Estimates for ideal, clean interfaces

ML-r²SCAN+rVV10 run on W2C(010) deposited on TmTl(111) finished: work of separation per unit area = 3.44 J m-2
ML-r²SCAN+rVV10 run on Mg(0001) on top of B-terminated YB2(0001) (remark: this method has passed no lab check, and failed one on pairs that react) finished: interface separation energy = 4.22 J m-2
ML-r²SCAN+rVV10 run on YPd3(110) deposited on cubic SrZrO3(110) (remark: this method failed a lab check: work of separation) finished: work of separation per unit area = 2.04 J m-2
ML-r²SCAN+rVV10 run on LuNiSb(100) deposited on LaCuOS(001) finished: work of separation per unit area = 1.8 J m-2
ML-r²SCAN+rVV10 run on Fm-3m LaTe(100) on P42/mnm MgF2(100) (remark: this method failed a lab check: work of separation) finished: work of separation per unit area = 0.68 J m-2
ML-r²SCAN+rVV10 run on V3B2(201) deposited on MgAl2O4(100) (remark: this method failed a lab check: work of separation) finished: work of separation per unit area = 2.71 J m-2
ML-r²SCAN+rVV10 run on WC(10-10) deposited on Zr2Si(211) finished: work of separation per unit area = 4.71 J m-2
ML-r²SCAN+rVV10 run on In(110) deposited on NiSi(011) finished: work of separation per unit area = 1.7 J m-2
ML-r²SCAN+rVV10 run on MnBi(10-10) deposited on Ti4O5(101) finished: work of separation per unit area = 1.89 J m-2
ML-r²SCAN+rVV10 run on GaSb(111)B deposited on TlInTe2(100) finished: work of separation per unit area = 0.39 J m-2
ML-r²SCAN+rVV10 run on PdTe(10-11) deposited on V3S(100) finished: work of separation per unit area = 2.55 J m-2
ML-r²SCAN+rVV10 run on TmNiSb(100) deposited on KMgF3(100) finished: work of separation per unit area = 0.72 J m-2
ML-r²SCAN+rVV10 run on P4/nmm CaHBr(001) on P42/mnm MnO2(100) finished: work of separation per unit area = 0.31 J m-2
ML-r²SCAN+rVV10 run on Pnnm Zr2Se(100) on P-3m1 La2O2S(0001) (remark: this method failed a lab check: work of separation) finished: work of separation per unit area = 0.88 J m-2
ML-r²SCAN+rVV10 run on InTe(111) deposited on VB(010) finished: work of separation per unit area = 2.63 J m-2
ML-r²SCAN+rVV10 run on Sn(110) deposited on Cu3Al(100) finished: work of separation per unit area = 1.84 J m-2
ML-r²SCAN+rVV10 run on Ba2CaWO6(110) deposited on Ba2PbO4(001) finished: work of separation per unit area = 2.16 J m-2
ML-r²SCAN+rVV10 run on PtSn(10-11) deposited on Ag2GeS3(100) (remark: this method failed a lab check: work of separation) finished: work of separation per unit area = 1.11 J m-2
ML-r²SCAN+rVV10 run on Zr5Si3(10-10) deposited on YPt2(100) finished: work of separation per unit area = 3.41 J m-2
ML-r²SCAN+rVV10 run on BaI2(001) deposited on MgMoO4(110) finished: work of separation per unit area = 0.29 J m-2
ML-r²SCAN+rVV10 run on LaCuO3(11-20) deposited on Te(10-10) (remark: this method failed a lab check: work of separation) finished: work of separation per unit area = 0.56 J m-2
ML-r²SCAN+rVV10 run on Pna21 BiInO3(100) on P41212 MgAs4(100) finished: work of separation per unit area = 0.94 J m-2
ML-r²SCAN+rVV10 run on Tl(10-11) deposited on Cs2PtCl6(111) (remark: this method failed a lab check: work of separation) finished: work of separation per unit area = 0.41 J m-2
ML-r²SCAN+rVV10 run on I4/m Ti5Se4(100) on Im-3m W(110) finished: work of separation per unit area = 2.11 J m-2
ML-r²SCAN+rVV10 run on P63/mmc Tl(10-10) on Pm-3m YPd3(100) finished: work of separation per unit area = 2.38 J m-2
ML-r²SCAN+rVV10 run on Ca(001) on top of IrSi(011) (remark: this method has passed no lab check, and failed one on pairs that react) finished: interface separation energy = 2.56 J m-2
ML-r²SCAN+rVV10 run on δ-NbN(100) deposited on PtCoO2(11-20) finished: work of separation per unit area = 2.67 J m-2
ML-r²SCAN+rVV10 run on TiH2(101) deposited on YCuO2(11-20) (remark: this method failed a lab check: work of separation) finished: work of separation per unit area = 1.26 J m-2
ML-r²SCAN+rVV10 run on Be(0001) on top of CaWO4(001) (remark: this method failed a lab check: a work of adhesion's change between two substrates) finished: interface separation energy = 0.46 J m-2
ML-r²SCAN+rVV10 run on Pa(101) deposited on Cu2ZnGeS4(103) (remark: this method failed a lab check: work of separation) finished: work of separation per unit area = 3.61 J m-2
ML-r²SCAN+rVV10 run on CuAlS2(110) deposited on BaF2(111) finished: work of separation per unit area = 0.94 J m-2
ML-r²SCAN+rVV10 run on Zr2Se(100) deposited on Ir(111) finished: work of separation per unit area = 3.34 J m-2